Machine-learning estimates, not calculations

| formula | symmetry | system | method | remark | result |
|---|---|---|---|---|---|
| CdTe | - | N_i migration, singly positive | estimated hybrid DFT (HSE06) | - | migration barrier 1.01 eV |
| h-BN | P63/mmc | lithium–vacancy defect pair (LiB–VB) | ML-predicted hybrid DFT (HSE06) | shallow levels aren't counted | E(3-/2-) - E_VBM 4.41 eV |
| diamond (C) | - | zinc-vacancy complex (ZnC–VC) | estimated hybrid DFT (HSE06) | shallow levels aren't counted | E(-/0) - E_VBM 1.86 eV |
| BeO | P63mc | Sc migration by the interstitial mechanism, wurtzite, charge +3 | estimated DFT (r2SCAN) | - | migration barrier 1.86 eV |
| HfO2 | Pca21 | Ti migration by the interstitial mechanism, polar orthorhombic, charge 0 | ML-estimated DFT (r2SCAN) | - | migration barrier 2.36 eV |
| 4H-SiC | - | fluorine–nickel defect pair (F_C–Ni_i) | ML-hybrid DFT (HSE06) | - | pair binding energy for (F_C–Ni_i)× from F_C× + Ni_i× (isolated defects minus complex) 1.81 eV |
| tetragonal ZrSiO4 | I41/amd | Lu_i migration, zircon-type, singly positive | estimated DFT (r2SCAN) | - | migration barrier 0.46 eV |
| cubic In2O3 | Ia-3 | migration of the Fe_In–V_In pair, bixbyite, net charge -4 | surrogate DFT (r2SCAN) | - | migration barrier 1.85 eV |
| wurtzite GaN | P63mc | Be on Ga's site next to interstitial Ga | ML-hybrid DFT (HSE06) | - | pair binding energy for (Be_Ga–Ga_i)× from Be_Ga′ + Ga_i• (isolated defects minus complex) 2.3 eV |
| beta-Si3N4 | P63/m | iron–tantalum defect pair (FeSi–TaSi) | ML-estimated hybrid DFT (HSE06) | shallow levels aren't counted | E(0/+) - E_VBM 0.59 eV |
| 2H-MoS2 | - | sodium–chromium defect pair (Na_Mo–Cr_i) | ML-hybrid DFT (HSE06) | - | pair binding energy for (Na_Mo–Cr_i)× from Na_Mo′′ + Cr_i•• (isolated defects minus complex) 2.46 eV |
| anatase TiO2 | I41/amd | B on Ti's site next to interstitial N | ML-hybrid DFT (HSE06) | shallow levels aren't counted | E(0/+) - E_VBM 2.61 eV |
| diamond cubic Si | Fd-3m | Pd on Si's site next to Sn on Si's site | ML-estimated hybrid DFT (HSE06) | shallow levels aren't counted | E(-/0) - E_VBM 0.97 eV |
| monoclinic Ga2O3 | - | molybdenum–tin defect pair (MoGa–SnGa) | ML-estimated hybrid DFT (HSE06) | - | pair binding energy for n-type limit, EF = Ec (isolated defects minus complex) -0.03 eV |
| AlN | - | magnesium–carbon defect pair (Mg_Al–C_i) | surrogate hybrid DFT (HSE06) | - | pair binding energy for (Mg_Al–C_i)••• from Mg_Al′ + C_i•••• (isolated defects minus complex) 2.97 eV |
| MgO | - | bromine–sulfur defect pair (BrO–SO) | surrogate hybrid DFT (HSE06) | shallow levels aren't counted | E_CBM - E(+/2+) 6.01 eV |
| tetragonal TiSrO3 | - | germanium–silicon defect pair (GeTi–SiSr) | ML-hybrid DFT (HSE06) | - | pair binding energy for (Ge_Ti–Si_Sr)•• from Ge_Ti× + Si_Sr•• (isolated defects minus complex) 0.04 eV |
| HfZrO4 | Pc | Se on O's site next to a vacancy of O, an ordered alloy | ML-estimated hybrid DFT (HSE06) | shallow levels aren't counted | E(4-/2-) - E_VBM 5.46 eV |
| diamond-cubic Ge | Fd-3m | Na on Ge's site next to Ti on Ge's site | ML-hybrid DFT (HSE06) | shallow levels aren't counted | E(2-/-) - E_VBM 0.63 eV |
| alpha-Al2O3 | R-3c | Sn on Al's site next to Zr on Al's site | surrogate hybrid DFT (HSE06) | - | pair binding energy for n-type limit, EF = Ec (isolated defects minus complex) 1.04 eV |
| rutile GeO2 | - | gallium–phosphorus defect pair (GaGe–PGe) | ML-hybrid DFT (HSE06) | - | pair binding energy for (Ga_Ge–P_Ge)• from Ga_Ge× + P_Ge• (isolated defects minus complex) 0.36 eV |
| α-quartz SiO2 | - | sodium–silicon defect pair (Na_i–Si_i) | ML-hybrid DFT (HSE06) | - | pair binding energy for neutral pair from neutral constituents (isolated defects minus complex) 3.08 eV |
| ZnO | - | lanthanum–nitrogen defect pair (LaZn–NO) | surrogate hybrid DFT (HSE06) | - | pair binding energy for (La_Zn–N_O)• from La_Zn• + N_O× (isolated defects minus complex) 0.16 eV |
| orthorhombic Si2N2O | Cmc21 | gallium–cobalt defect pair (Ga_O–Co_i) | surrogate hybrid DFT (HSE06) | - | pair binding energy for (Ga_O–Co_i)• from Ga_O× + Co_i• (isolated defects minus complex) 1.41 eV |
| hexagonal La2O3 | P-3m1 | tin–yttrium defect pair (SnLa–YLa) | surrogate hybrid DFT (HSE06) | - | pair binding energy for (Sn_La–Y_La)• from Sn_La• + Y_La× (isolated defects minus complex) 0.17 eV |
| GaAs | - | tantalum–tellurium defect pair (TaGa–TeAs) | ML-estimated hybrid DFT (HSE06) | - | pair binding energy for (Ta_Ga–Te_As)•• from Ta_Ga• + Te_As• (isolated defects minus complex) -0.24 eV |
| TiN | - | vacancy-mediated vanadium diffusion on the nitrogen sublattice | ML-estimated DFT (r2SCAN) | - | migration barrier 3.65 eV |
| 2H-WSe2 | - | silver–sodium defect pair (AgW–NaW) | surrogate hybrid DFT (HSE06) | - | pair binding energy for (Ag_W–Na_W)′ from Ag_W× + Na_W′ (isolated defects minus complex) 1.47 eV |
| m-ZrO2 | - | indium–hydrogen defect pair (In_Zr–H_i) | ML-hybrid DFT (HSE06) | - | pair binding energy for (In_Zr–H_i)′′ from In_Zr′ + H_i′ (isolated defects minus complex) -0.08 eV |
| cubic ZnS | F-43m | As_i migration, zinc-blende, triply positive | ML-predicted hybrid DFT (HSE06) | - | migration barrier 1.4 eV |
| InP | - | carbon–carbon defect pair (CIn–CP) | ML-estimated hybrid DFT (HSE06) | - | pair binding energy for (C_In–C_P)× from C_In• + C_P′ (isolated defects minus complex) 0.75 eV |
| tetragonal GaInAs2 | P-4m2 | Al_i migration, ordered zinc-blende, singly positive | estimated DFT (r2SCAN) | - | migration barrier 0.95 eV |